Estimated by a model fitted to DFT

ML-estimated HSE06 run on YOF (R-3m), W(Y) diffusing via V(Y) with charge 0, rhombohedral finished: energy barrier for diffusion (excluding formation) = 3.5 eV